ScAl3/AlN(000-1) metal-semiconductor junction / ML-r2SCAN with HSE06 band edges (remark: this method failed a lab check) / n-type Schottky barrier: 1.9 eV
NbPt2 on AlGaN2(000-1) / ML-r2SCAN with HSE06 band edges (remark: this method failed a lab check) / n-type Schottky barrier: 2.1 eV
PtIn2/ZnTe(001) metal-semiconductor junction / ML-r2SCAN with HSE06 band edges (remark: this method failed a lab check) / n-type Schottky barrier: 1.2 eV
W/β-Ga2O3(100) metal-semiconductor junction / ML-r2SCAN with HSE06 band edges (remark: this method failed a lab check) / n-type Schottky barrier: 0.3 eV